Estimates, from a fitted model

Columns: ML-estimated bandgap [electron volts]; ML-estimated bulk modulus [GPa]; ML-estimated average volume per atom [Å^3]; ML-estimated formation enthalpy [eV atom⁻¹]; ML-estimated thermal conductivity [W m⁻¹ K⁻¹]
Li2ZnSnSe3.9S0.1, 1.96, 37.3, 24.4, -0.92, 2.73
ordered TlSe0.5S1.5, 1.69, 22.1, 26.4, -0.21, 0.61
SrTi4Co3O12 (strontium titanium cobalt oxide), 1.83, 197, 10.45, -2.73, 2.56
K2PbCl4, 3.99, 16.3, 30.6, -1.78, 0.73
Ag2 O4 Rb1 Sb1 (space group I-42m), 2.21, 67, 16.62, -1.15, 1.20
Hg3 Rb2 S8 Si2, 2.85, 23.6, 26.1, -0.81, 0.52
H3 Ni2 O5 Sm1, 3.01, 95, 9.17, -1.78, 2.84
BeCaGa2O5 (beryllium calcium gallium oxide), 5.17, 149, 10.48, -2.71, 4.02
Lu1.95Tm0.05S3 (lutetium thulium sulfide), 3.09, 75, 23.5, -2.30, 3.16
Be0.4Zn0.6O (beryllium zinc oxide), 4.63, 162, 9.75, -2.31, 16.1
Ba0.99Sr0.01O2 (barium strontium oxide), 3.85, 79, 16.43, -2.22, 1.86
GeAl1.4Cr0.6SiS6, 2.08, 33.4, 21.9, -0.91, 1.44
La10 O1 Te14, 1.14, 54, 32.4, -1.94, 0.91
SnSb1.9Se0.1Te4, 0.35, 31.8, 31.8, -0.21, 0.66
Sn0.15Ge0.85Se, 1.04, 33.7, 24.0, -0.30, 0.76
Cd0.2Ga0.8Sb0.9Te0.1, 0.66, 55, 29.4, -0.21, 4.62
BaGe1.84Sn0.16S5, 3.06, 31.9, 25.8, -1.03, 1.00
CuSm2S4 (copper samarium sulfide), 1.78, 77, 20.8, -1.83, 1.26
Ca3Ga0.4Al1.6Si3O12 (space group Ia-3d), 7.03, 167, 10.44, -3.37, 5.3
Ge0.5Si0.5C (space group P6_3mc), 2.90, 208, 11.19, -0.09, 144
I1 O2 Pb1 Sc1, 2.88, 48.9, 20.6, -2.26, 1.60
Sr5V0.45Sb2.55O12F, 4.19, 96, 15.00, -2.76, 1.57
Br1 H3 I4, 2.26, 8.1, 29.5, -0.09, 1.26
Zn2PdSe3, 1.26, 58, 22.0, -0.61, 2.55